These calculated values have been blurred a little, so none is exact

{"formula": "monoclinic HfO2", "sg": "P21/c", "case": "Nb_Hf-H_i pair", "xc": "approximate HSE06", "thermodynamic +2/+1 level above the valence band [eV]": 3.55}
{"formula": "sapphire (Al2O3)", "case": "C_O-Si_Al pair", "xc": "approximate HSE06", "remark": "C_O–Si_Al(+5) has rearranged away from the named sites; C_O–Si_Al(+5) may not be converged; the host may rearrange around C_O–Si_Al(+5)", "ε(+5/+3) referenced to the valence band edge [eV]": 0.84}
{"formula": "monoclinic ZrO2", "case": "carbon replacing an oxygen atom paired with a hafnium atom occupying a zirconium site", "xc": "approximate HSE06", "remark": "C_O–Hf_Zr(+6) may not be converged", "transition level above valence band (+6/+4) [eV]": 2.75}
{"formula": "HfZrO4", "sg": "Pc", "case": "Sr-on-Hf substitution and La at a site normally held by Hf on neighbouring sites, an ordered alloy", "xc": "approximate HSE06", "remark": "the host may rearrange around La_Hf–Sr_Hf(+1); the host may rearrange around Sr_Hf(+1)", "binding energy (positive if they attract) (La_Hf(0) + Sr_Hf(+1) → La_Hf–Sr_Hf(+1)) [eV]": 0.22}
{"formula": "diamond", "case": "first-neighbour pair formed by Be substituting for C and substitutional Be on the C site", "xc": "approximate HSE06", "ε(0/-1) referenced to the valence band edge [eV]": 1.6}
{"formula": "wurtzite AlN", "case": "aluminum vacancy", "xc": "approximate HSE06", "remark": "v_Al can rearrange into a lower defect", "+1/0 level, VBM-referenced [eV]": 0.87}
{"formula": "zinc-blende GaAs", "case": "1NN complex of substitutional Cu on the Ga site with the Li_i defect", "xc": "approximate HSE06", "binding energy of the neutral pair [eV]": 2.21}